Estimates for ideal, clean interfaces

crystal & theory & remark & result \\
\hline
hexagonal HfB$_2$(10$\bar{1}$1) on a trigonal Sm$_2$O$_2$S(0001) substrate & surrogate r2SCAN+rVV10 & this method failed a lab check: work of separation & work of interfacial separation 1.72 J/m² \\
NaCl-type NaI(110) on an orthorhombic CaZrO$_3$(100) substrate & surrogate r2SCAN+rVV10 & - & work of interfacial separation 0.58 J/m² \\
P63/mmc CuS(0001) on P6/mmm YCo5(0001) & surrogate r2SCAN+rVV10 & - & work of interfacial separation 3.07 J/m² \\
Pnma SrZnO2(001) on P63/mmc YSF(0001) & surrogate r2SCAN+rVV10 & - & work of interfacial separation 1.37 J/m² \\
cubic LaTe(100) on a hexagonal Ru(10$\bar{1}$0) substrate & surrogate r2SCAN+rVV10 & - & work of interfacial separation 2.61 J/m² \\
Pd(001) in contact with zinc blende-structured SiC(110) & surrogate r2SCAN+rVV10 & this method failed its lab check & work of separation (WoS) 3.63 J/m² \\
tetragonal MnPd(110) on an orthorhombic MoP$_2$(111) substrate & surrogate r2SCAN+rVV10 & - & work of interfacial separation 2.69 J/m² \\
orthorhombic AuSn$_4$(001) on a CsCl-type VTc(111) substrate & surrogate r2SCAN+rVV10 & - & work of interfacial separation 3.32 J/m² \\
NaCl-type InTe(111) on a tetragonal NbP(101) substrate & surrogate r2SCAN+rVV10 & - & work of interfacial separation 1.44 J/m² \\
P21/c HfO2(111) on P2/c InNbO4(11-1) & surrogate r2SCAN+rVV10 & - & work of interfacial separation 2.63 J/m² \\
cubic SrO(100) on a cubic CdS(100) substrate & surrogate r2SCAN+rVV10 & - & work of interfacial separation 0.84 J/m² \\
tetragonal Ta$_3$B$_2$(100) on a cubic MgSe$_2$(110) substrate & surrogate r2SCAN+rVV10 & this method failed a lab check: work of separation & work of interfacial separation 2.79 J/m² \\
Zr(0001) in contact with HfSiO$_4$(101) & surrogate r2SCAN+rVV10 & this method failed a lab check: a work of adhesion's change between two substrates & work of separation (WoS) 2.17 J/m² \\
La(111) on WSi2(001) (molybdenum disilicide structure) & surrogate r2SCAN+rVV10 & this method has passed no lab check, and failed one on pairs that react & work of separation (WoS) 3.44 J/m² \\
delafossite PtCoO$_2$(01$\bar{1}$2) on an α-Ga(111) substrate & surrogate r2SCAN+rVV10 & - & work of interfacial separation 1.96 J/m² \\
hexagonal NdGa$_2$(10$\bar{1}$2) on an orthorhombic PtSi(100) substrate & surrogate r2SCAN+rVV10 & - & work of interfacial separation 2.66 J/m² \\
cubic CoAl$_2$O$_4$(100) on an antiferroelectric PbZrO$_3$(001) substrate & surrogate r2SCAN+rVV10 & - & work of interfacial separation 2.21 J/m² \\
Pb(001) in contact with TiSi(001) & surrogate r2SCAN+rVV10 & this method has passed no lab check, and failed one on pairs that react & work of separation (WoS) 1.35 J/m² \\
monoclinic NbAs$_2$(20$\bar{1}$) on a γ-Ni(100) substrate & surrogate r2SCAN+rVV10 & - & work of interfacial separation 3.34 J/m² \\
GdFeO3-type SrRuO$_3$(010) on an orthorhombic Na$_2$S$_5$(001) substrate & surrogate r2SCAN+rVV10 & this method failed a lab check: work of separation & work of interfacial separation 0.98 J/m² \\
Pm-3m FeNi3(111) on Pm-3m ZrRh3(111) & surrogate r2SCAN+rVV10 & - & work of interfacial separation 4.32 J/m² \\
I4/mcm SrS2(001) on Pm-3m SrTiO3(100) & surrogate r2SCAN+rVV10 & - & work of interfacial separation 0.67 J/m² \\
cubic MgAu(111) on a cubic LaH$_2$(111) substrate & surrogate r2SCAN+rVV10 & - & work of interfacial separation 1.68 J/m² \\
orthorhombic LaRh(010) on a tetragonal CdSiAs$_2$(110) substrate & surrogate r2SCAN+rVV10 & this method failed a lab check: work of separation & work of interfacial separation 1.57 J/m² \\
orthorhombic VB(010) on a tetragonal Ti$_5$Si$_4$(101) substrate & surrogate r2SCAN+rVV10 & - & work of interfacial separation 4.82 J/m² \\
D8m W$_5$Si$_3$(110) on a SiO$_2$(110) [I$\bar{4}$2d] substrate & surrogate r2SCAN+rVV10 & this method failed a lab check: work of separation & work of interfacial separation 2.06 J/m² \\
R3m InSe (0001)/Pnma LaCrO₃ (110) interface & surrogate r2SCAN+rVV10 & - & work of interfacial separation 0.36 J/m² \\
CaCu5-type ThIr$_5$(10$\bar{1}$0) on a face-centered cubic Au(100) substrate & surrogate r2SCAN+rVV10 & - & work of interfacial separation 3.21 J/m² \\
cubic SrHg(100) on a rhombohedral CaMgC$_2$O$_6$(10$\bar{1}$4) substrate & surrogate r2SCAN+rVV10 & this method failed a lab check: work of separation & work of interfacial separation 0.68 J/m² \\
Pm-3n Nb3Sn(111) on P-3m1 CaO2H2(0001) & surrogate r2SCAN+rVV10 & this method failed a lab check: work of separation & work of interfacial separation 0.91 J/m² \\
cubic ZrC(100) on an antifluorite Ir$_2$P(111) substrate & surrogate r2SCAN+rVV10 & - & work of interfacial separation 3.48 J/m² \\
rhombohedral Ni$_3$S$_2$(21$\bar{3}$1) on an orthorhombic CuSe$_2$(010) substrate & surrogate r2SCAN+rVV10 & - & work of interfacial separation 0.47 J/m² \\